Estimates for ideal, clean interfaces

ML-r2SCAN+rVV10 run on Ba3Nb2O8 (01-12) [R-3m] covered by LaOF (100) [P4/nmm] finished: W_sep = 1.15 J/m2
ML-r2SCAN+rVV10 run on MnIr (101) [P4/mmm] covered by Pt3Ge (211) [I4/mcm] finished: W_sep = 3.86 J/m2